# Approximate values from a learned model for possibly hypothetical materials (not calculations)

In17Sn12 in I-43m by ML-r2SCAN, quasi-harmonic to first order -> mean linear thermal expansion at 300 K by r2SCAN 17 10⁻⁶/K
Sc2GeC in P63/mmc by ML-r2SCAN+rVV10, quasi-harmonic to first order -> mean linear thermal expansion at 300 K by r2SCAN 10 10⁻⁶/K
Mg2AlCr3Se8 in P-1 by ML-r2SCAN, quasi-harmonic to first order -> mean linear thermal expansion at 300 K by r2SCAN 8 10⁻⁶/K
Ti7Sb4P7Au8 in C2/m by ML-r2SCAN+rVV10, quasi-harmonic to first order -> mean linear thermal expansion at 300 K by r2SCAN 12 10⁻⁶/K
HfTi4Sb3 in Pnma by ML-r2SCAN, quasi-harmonic to first order -> mean linear thermal expansion at 300 K by r2SCAN 11 10⁻⁶/K
LuTaCu4O7 in Pnma by ML-r2SCAN+U -> mean linear thermal expansion at 300 K 5 ppm/K
ZnCo2O4 in P4122 by ML-r2SCAN, quasi-harmonic to first order -> mean linear thermal expansion at 300 K by r2SCAN 6 10⁻⁶/K
Ir2Rh in Pnma by ML-r2SCAN, quasi-harmonic to first order -> mean linear thermal expansion at 300 K by r2SCAN 7 10⁻⁶/K
C26H39Cl2N2O4Sc in C2 by ML-r2SCAN+rVV10, quasi-harmonic to first order -> mean linear thermal expansion at 300 K by r2SCAN 24 10⁻⁶/K
Th3SiC in Cmcm by ML-r2SCAN meta-GGA -> mean linear thermal expansion at 300 K 7 ppm/K
Al24In16As35P5 in F-43m by ML-r2SCAN meta-GGA -> mean linear thermal expansion at 300 K 5 ppm/K
PdV in P63/mmc by ML-r2SCAN, quasi-harmonic to first order -> mean linear thermal expansion at 300 K by r2SCAN 11 10⁻⁶/K
YSe in P63/mmc by ML-r2SCAN meta-GGA -> mean linear thermal expansion at 300 K 12 ppm/K
Cu2CdGeTe4 in I-42m by ML-r2SCAN+rVV10, quasi-harmonic to first order -> mean linear thermal expansion at 300 K by r2SCAN 9 10⁻⁶/K
Ca27PdC26Se9 in P3m1 by ML-r2SCAN, quasi-harmonic to first order -> mean linear thermal expansion at 300 K by r2SCAN 11 10⁻⁶/K
DyAl16Bi7S36 in Pbam by ML-r2SCAN meta-GGA -> mean linear thermal expansion at 300 K 9 ppm/K
Nb25In3Ge3As3C6 in P-42m by ML-r2SCAN meta-GGA -> mean linear thermal expansion at 300 K 7 ppm/K
Os11RuSi12 in P4/mmm by ML-r2SCAN, quasi-harmonic to first order -> mean linear thermal expansion at 300 K by r2SCAN 7 10⁻⁶/K
InGa2Cu3Ni6 in P6422 by ML-r2SCAN meta-GGA -> mean linear thermal expansion at 300 K 13 ppm/K
ScTi2C3 in I4/mmm by ML-r2SCAN, quasi-harmonic to first order -> mean linear thermal expansion at 300 K by r2SCAN 7 10⁻⁶/K
CaPtSi in P213 by ML-r2SCAN, quasi-harmonic to first order -> mean linear thermal expansion at 300 K by r2SCAN 9 10⁻⁶/K
Sc8PSe3S4 in R-3m by ML-r2SCAN+rVV10 -> mean linear thermal expansion at 300 K 12 ppm/K
Al19Ga3Sb20P2 in P-3m1 by ML-r2SCAN+rVV10 -> mean linear thermal expansion at 300 K 5 ppm/K
BaWN2 in P63/mmc by ML-r2SCAN, quasi-harmonic to first order -> mean linear thermal expansion at 300 K by r2SCAN 8 10⁻⁶/K